formula & symmetry & case & theory & surface energy σ [J/m2] \\
\hline
AgBiOS & P4/nmm, #129 & (1 0 2) face & ML-r²SCAN & 0.51 \\